Estimated by a model fitted to DFT

ML-r²SCAN+rVV10 run on TiAl3(001) on an AgScSe2(10-14) substrate (remark: this method failed a lab check: work of separation) finished: work of separation = 1.92 J/m²
ML-r²SCAN+rVV10 run on Fm-3m Cu(100) on P42/mnm TaO2(101) finished: work of separation = 2 J/m²
ML-r²SCAN+rVV10 run on Pm-3m HoHg(100) on Fm-3m CdF2(110) (remark: this method failed a lab check: work of separation) finished: work of separation = 3.6 J/m²
ML-r²SCAN+rVV10 run on MgSiAs2(101) on a Ba3MgNb2O9(01-11) substrate finished: work of separation = 1 J/m²
ML-r²SCAN+rVV10 run on LaZn(110) on a Cs2HgO2(001) substrate (remark: this method failed a lab check: work of separation) finished: work of separation = 1.23 J/m²
ML-r²SCAN+rVV10 run on P4/mmm SrNb4O6(001) on Pm-3m BaNbO3(100) finished: work of separation = 2.92 J/m²
ML-r²SCAN+rVV10 run on Nb3Pt(110) on a Ca2SiO4(010) substrate (remark: this method failed a lab check: work of separation) finished: work of separation = 1.63 J/m²
ML-r²SCAN+rVV10 run on Mo5Si3(100) on an Os(0001) substrate finished: work of separation = 4.93 J/m²
ML-r²SCAN+rVV10 run on Ca(111) on top of Li3PO4(110) (remark: this method failed a lab check: a work of adhesion's change between two substrates) finished: work of separation = 0.48 J/m²
ML-r²SCAN+rVV10 run on TiSi(110) on a Lu(0001) substrate finished: work of separation = 2.96 J/m²
ML-r²SCAN+rVV10 run on CaZnF4(001) on a GaP(100) substrate finished: work of separation = 1.04 J/m²
ML-r²SCAN+rVV10 run on tetragonal GeO2(100) on a K2S3(110) substrate finished: work of separation = 0.38 J/m²